monoclinic Pb2CrF7 (P2_1/c, no. 14)
functional: ML-r2SCAN meta-GGA
distance to the next conduction band: 0.02 eV

LuTaO4 (P2/c)
functional: ML-r2SCAN meta-GGA
distance to the next conduction band: 0.08 eV

tetragonal Tl3MnF5 (P4/mbm, no. 127)
functional: ML-r2SCAN meta-GGA
distance to the next conduction band: 0.56 eV

orthorhombic CaLa2F8 (Fmm2, no. 42)
functional: ML-r2SCAN meta-GGA
distance to the next conduction band: 0.02 eV

B10H14O3S2 (P21)
functional: ML-r2SCAN+rVV10
distance to the next conduction band: 0.02 eV

tetragonal Mg3Zn3SeS2O11 (I-4, no. 82)
functional: ML-r2SCAN+rVV10
distance to the next conduction band: 1.65 eV

cubic NaMgIrH6 (P-43m, no. 215)
functional: ML-r2SCAN meta-GGA
distance to the next conduction band: 1.72 eV

monoclinic Ca5BeCl12 (C2/m, no. 12)
functional: ML-r2SCAN+rVV10
distance to the next conduction band: 0.25 eV

trigonal MoSiP2S (P3m1, no. 156)
functional: ML-r2SCAN meta-GGA
distance to the next conduction band: 0.42 eV

trigonal Rb3InNa2Bi2 (P3m1, no. 156)
functional: ML-r2SCAN+rVV10
distance to the next conduction band: 1.14 eV

rhombohedral K2Ca(TiO3)2 (R-3m, no. 166)
functional: ML-r2SCAN meta-GGA
distance to the next conduction band: 0.18 eV

C10H9F2Tl3O5 (P-1)
functional: ML-r2SCAN+rVV10
distance to the next conduction band: 0.09 eV

triclinic H10C7Br2O (P-1, no. 2)
functional: ML-r2SCAN+rVV10
distance to the next conduction band: 0.10 eV

orthorhombic Sr2CaAs2 (Ibam, no. 72)
functional: ML-r2SCAN+rVV10
distance to the next conduction band: 0.29 eV

CuSbTe2 (Pna21)
functional: ML-r2SCAN meta-GGA
distance to the next conduction band: 0.01 eV

HgCdSeS (Cc)
functional: ML-r2SCAN meta-GGA
distance to the next conduction band: 2.34 eV

monoclinic Ba6RaTeO10 (C2, no. 5)
functional: ML-r2SCAN meta-GGA
distance to the next conduction band: 0.67 eV

monoclinic B6N6H10 (C2/c, no. 15)
functional: ML-r2SCAN+rVV10
distance to the next conduction band: 0.07 eV

Cs4Y2InI13 (P321)
functional: ML-r2SCAN+rVV10
distance to the next conduction band: 1.38 eV

trigonal RbNaCrO4 (P3m1, no. 156)
functional: ML-r2SCAN meta-GGA
distance to the next conduction band: 0.00 eV

CuAlI2Br2 (C2)
functional: ML-r2SCAN+rVV10
distance to the next conduction band: 0.93 eV

C10H12La2O16 (P21/c)
functional: ML-r2SCAN meta-GGA
distance to the next conduction band: 0.00 eV

orthorhombic CsGa3O5 (Pnma, no. 62)
functional: ML-r2SCAN meta-GGA
distance to the next conduction band: 1.01 eV

rhombohedral Ba2PBr (R-3m, no. 166)
functional: ML-r2SCAN+rVV10
distance to the next conduction band: 1.87 eV